# A fitted model's guesses for known or invented materials (not first-principles results)

Calculations on the SnS₂ (0001) (P-3m1)/SiO₂ (100) (I-42d) heterojunction, fit 2 with ML-r²SCAN+rVV10 with HSE06 band edges yield a VBO (SnS₂ relative to SiO₂) of 2.88 eV.
Calculations on P-6m2 InSe(0001) on Pnma GeSe(100) with ML-r²SCAN+rVV10 with HSE06 band edges yield a VBO (InSe relative to GeSe) of -0.71 eV.
Calculations on the K₂HgO₂ (001) (I4/mmm)/AlAs (110) (F-43m) heterojunction with ML-r²SCAN+rVV10 with HSE06 band edges yield a VBO (K₂HgO₂ relative to AlAs) of 0.86 eV.
With ML-r²SCAN+rVV10 with HSE06 band edges, we obtain for Pm-3m RbCaF3(100) on I4/mmm Ba2PbO4(001) a VBO (RbCaF₃ relative to Ba₂PbO₄) of -3.46 eV.
Calculations on the WS₂ (0001) (P6₃/mmc)/BaSnO₃ (100) (Pm-3m) heterojunction, fit 2 with ML-r²SCAN+rVV10 with HSE06 band edges yield a VBO (WS₂ relative to BaSnO₃) of 1.16 eV.
With ML-r²SCAN+rVV10 with HSE06 band edges, we obtain for the NaScO₂ (0001) (R-3m)/AlInP₂ (001) (P-4m2) [zincblende (100)] heterojunction a VBO (NaScO₂ relative to AlInP₂) of -1.81 eV.
With ML-r²SCAN+rVV10 with HSE06 band edges, we obtain for the HfO₂ (111) (Fm-3m)/AlGaN₂ (110) (Pmc2₁) [wurtzite (10-10)] heterojunction, fit 2 a VBO (HfO₂ relative to AlGaN₂) of -1.06 eV.
Calculations on the Ca₂ZnN₂ (001) (I4/mmm)/Si (111) (Fd-3m) heterojunction, fit 2 with ML-r²SCAN+rVV10 with HSE06 band edges yield a VBO (Ca₂ZnN₂ relative to Si) of 0.23 eV.
Calculations on the NdPdBi (110) (F-43m)/PbTiO₃ (100) (P4mm) heterojunction with ML-r²SCAN+rVV10 with HSE06 band edges (remark: 4f levels left out) yield a VBO (NdPdBi relative to PbTiO₃) of 2.84 eV.
With ML-r²SCAN+rVV10 with HSE06 band edges, we obtain for the ZnTe (110) (F-43m)/CaSO₄ (010) (Cmcm) heterojunction, fit 2 a VBO (ZnTe relative to CaSO₄) of 3.46 eV.
With ML-r²SCAN+rVV10 with HSE06 band edges, we obtain for the Ba₃MgNb₂O₉ (0001) (P-3m1)/SrS₂ (100) (I4/mcm) heterojunction a VBO (Ba₃MgNb₂O₉ relative to SrS₂) of -2.75 eV.
With ML-r²SCAN+rVV10 with HSE06 band edges, we obtain for the SrZrN₂ (10-14) (R-3m)/Bi₂Te₃ (0001) (R-3m) heterojunction a VBO (SrZrN₂ relative to Bi₂Te₃) of 0.74 eV.
With ML-r²SCAN+rVV10 with HSE06 band edges, we obtain for the PbBrF (001) (P4/nmm)/WS₂ (0001) (P6₃/mmc) heterojunction, fit 2 a VBO (PbBrF relative to WS₂) of -2.28 eV.
Calculations on the InP (110) (F-43m)/Bi₂GeTe₄ (0001) (R-3m) heterojunction, fit 2 with ML-r²SCAN+rVV10 with HSE06 band edges yield a VBO (InP relative to Bi₂GeTe₄) of -0.10 eV.
Calculations on the SrCl₂ (110) (Fm-3m)/LaCuOS (102) (P4/nmm) heterojunction, fit 2 with ML-r²SCAN+rVV10 with HSE06 band edges yield a VBO (SrCl₂ relative to LaCuOS) of -3.26 eV.
Calculations on P-31m PbSb2O6(11-20) on P3221 SiO2(10-10) with ML-r²SCAN+rVV10 with HSE06 band edges yield a VBO (PbSb₂O₆ relative to SiO₂) of 1.55 eV.